Wherever a method is named below, the value is a machine-learned estimate of what it would give, not a calculation or measurement. Some random noise has been added.

Next is Rh(001) in contact with β-gallia-type Ga2O3(100) across an interface containing Ti at 0.44 monolayer coverage (remark: not checked against measurements), where ML-r2SCAN puts the separation energy per unit area (after relaxation, impurity kept on the side that minimizes the energy) at 2.1 J/m2.
If ML-HSE06 is used for ZrO2 with substitutional F on the O site sitting right next to W substituting for Zr, the resulting neutral-pair binding energy (positive when the pair is more stable than its separate neutral parts) is 2.74 eV.
For Nb at an interstitial site with substitutional Sb on the Ti site as its nearest neighbour in SrTiO3, the neutral-state binding energy at the ML-HSE06 level of theory is 1.10 eV.
If ML-HSE06 is used for the 1NN complex of In on the Ge sublattice with substitutional P on the Ge site in Ge (Fd-3m), the resulting binding energy (energy released when two neutral defects form a neutral pair) is 1.6 eV.
With exchange and correlation described by ML-r2SCAN, the segregation energy (dopant energy at the best interface site minus that inside the semiconductor) for Be (hcp) on Ge(110) with substitutional In at the interface (remark: an idealized interface) is about -0.82 eV.
The ML-HSE06 functional places the neutral binding energy (referenced to the two isolated neutral defects, positive if pairing is favoured) for a single Co atom replacing Si and Mg substituting for Si on neighbouring sites in Si (Fd-3m) at 1.0 eV.
For an interface holding an amount of B equivalent to 0.75 ML between Cu(001) and V-ended V2AlC(0001) (211 MAX structure) (remark: not checked against measurements), ML-r2SCAN gives the relaxed separation energy per unit area as about 3.0 J/m2.
Within ML-HSE06, the pairwise binding energy for the Sc interstitial and a single Cl atom replacing Si side by side in silicon (remark: all defects neutral) comes to 2.4 eV.
